Estimated by a model fitted to DFT

{"formula": "hexagonal TaB₂(101̄1)/trigonal Sb₂Te(0001) junction", "xc": "ML-predicted r²SCAN+rVV10", "interface separation energy [J/m^2]": 0.88}
{"formula": "cubic Li₂Se(111)/cubic InP(111)A junction", "xc": "ML-predicted r²SCAN+rVV10", "interface separation energy [J/m^2]": 0.7}